At the ML-r2SCAN+rVV10 level, BL VCl<sub>3</sub> (remark: this method failed a lab check) shows a work of separation of 0.20 J/m².
According to ML-r2SCAN+rVV10, bilayer HfTeSe4 (remark: this method failed a lab check) has a work of separation of 0.28 J/m².
According to ML-r2SCAN+rVV10, bilayer MoO3 (remark: this method failed a lab check) has a work of separation of 0.38 J/m².
According to ML-r2SCAN+rVV10, bilayer ThNBr (remark: this method failed a lab check) has a work of separation of 0.37 J/m².
According to ML-r2SCAN+rVV10, BL ZrSSe (remark: this method failed a lab check) has a work of separation of 0.28 J/m².
According to ML-r2SCAN+rVV10, BL SnAs<sub>4</sub>O<sub>12</sub> (remark: this method failed a lab check) has a work of separation of 0.42 J/m².
At the ML-r2SCAN+rVV10 level, BL Pt<sub>2</sub>TlS<sub>3</sub> (remark: this method failed a lab check) shows a work of separation of 0.49 J/m².
At the ML-r2SCAN+rVV10 level, BL TiOBr (remark: this method failed a lab check) shows a work of separation of 0.23 J/m².
According to ML-r2SCAN+rVV10, BL Bi<sub>2</sub>Te<sub>3</sub> (remark: this method failed a lab check) has a work of separation of 0.30 J/m².
According to ML-r2SCAN+rVV10, BL Pt<sub>2</sub>BiS<sub>2</sub> (remark: this method failed a lab check) has a work of separation of 0.54 J/m².
At the ML-r2SCAN+rVV10 level, bilayer P2Te2Se (remark: this method failed a lab check) shows a work of separation of 0.33 J/m².
According to ML-r2SCAN+rVV10, bilayer MgF(OH) (remark: this method failed a lab check) has a work of separation of 0.61 J/m².
At the ML-r2SCAN+rVV10 level, BL ScPS<sub>4</sub> (remark: this method failed a lab check) shows a work of separation of 0.23 J/m².
According to ML-r2SCAN+rVV10, bilayer Nb3RhSe8 (remark: this method failed a lab check) has a work of separation of 0.36 J/m².
According to ML-r2SCAN+rVV10, BL VO<sub>2</sub> (remark: this method failed a lab check) has a work of separation of 0.48 J/m².
According to ML-r2SCAN+rVV10, BL PbBi<sub>2</sub>S<sub>4</sub> (remark: this method failed a lab check) has a work of separation of 0.28 J/m².